## amorphous Hf<sub>0.86</sub>Ba<sub>0.14</sub>O<sub>x</sub>N<sub>y</sub> (N/(N+O) = 0.73)
ML-r²SCAN results
remark: a learned potential made the glass
dielectric constant κ (static): 22.8

## amorphous C90Hf10 oxide
ML-r²SCAN results
remark: a learned potential made the glass
dielectric constant κ (static): 5.62

## amorphous Si<sub>0.57</sub>Ca<sub>0.23</sub>Ba<sub>0.2</sub>O<sub>1.57</sub>
ML-r²SCAN results
remark: a learned potential made the glass
dielectric constant κ (static): 8.7

## amorphous Ga<sub>0.57</sub>Al<sub>0.43</sub>O<sub>1.5</sub>
ML-r²SCAN results
remark: a learned potential made the glass
dielectric constant κ (static): 10.2